Estimates, from a fitted model

For each compound: ML-estimated band gap [eV]; ML-estimated formation enthalpy [eV/atom]; ML-estimated bulk modulus [GPa]; ML-estimated Debye temperature [K]; ML-estimated total thermal conductivity [W/(m K)]
Ca0.1SeSr0.9: 3.77 -2.3 47.5 263 4.26
SrCu2SnSe4: 1.59 -0.8 42.8 218 0.86
In4HgAs4S: 0.35 -0.29 57 211 2.19
Tl0.82In0.8Sn0.18Se2: 1.74 -0.55 24.2 148 0.418
Eu0.01Ti0.99O2: 3.21 -3.3 208 739 6.6
monoclinic CoOF (P21/c): 1.87 -1.6 89 440 8.7
MnBeTe2: 2.00 -0.48 46.9 223 5.7
Ca0.99Cu0.01O: 5.50 -3.3 115 645 18.6
FeV0.6Ta0.4O4: 1.73 -2.2 128 451 3.96
Sr0.14Zn0.86O: 3.30 -2.0 118 380 5.2
hexagonal La2.85Ce0.15FeGaS7 (P63): 1.64 -1.9 63 270 1.24
NdAsSe0.94S0.06: 0.90 -1.6 80 280 1.68
Rb3Tb2ScTe6: 1.88 -1.5 29.3 177 1.06
VCdS2Br: 1.55 -1.0 43.5 219 1.50
B0.95C0.05N: 5.78 -1.2 173 1168 60
CsRhO2: 1.68 -1.2 41.3 215 3.97
CsPbF2.55Br0.45: 3.94 -2.4 25.5 155 0.496
Ag3SeCl: 0.97 -0.30 47.0 147 0.318
CaTl2SnS4: 1.97 -0.9 28.7 187 0.66
DyLaS3: 2.22 -2.4 78 283 1.46
CsPbI2.56Br0.44: 1.91 -1.1 12.8 107 0.237
CeAgSe2: 1.45 -1.5 59 203 0.97
Ca2PbS4: 1.97 -1.5 46.9 251 1.34
Nd2CuRuS6: 0.71 -1.4 93 295 1.55
monoclinic Tl2BiSb2Se7 (C2/c): 0.82 -0.29 28.5 143 0.434
V2PClO4 (C2/c): 1.54 -2.3 62 405 4.39
K0.05Rb0.95EuSe2: 1.48 -1.8 35.9 179 1.52
La2Ni2O5: 2.09 -2.6 140 386 3.33
CsZn4Ga5Te12: 1.72 -0.56 27.7 184 1.52
Li7Hf3Te3NO21: 3.83 -2.2 117 503 2.67
Mg3SiSb2Se8: 1.59 -0.8 35.0 219 0.75
CsDyAs2Se6: 1.54 -0.9 20.1 152 0.51